formula	space group	system	functional	result
NaF	Fm-3m	(100) surface, from the bulk band edges	ML-r2SCAN	ionisation energy 7.3 eV
TaCu2O4	P-1	-	ML-r2SCAN and r2SCAN+rVV10	total (electronic + ionic) dielectric constant 18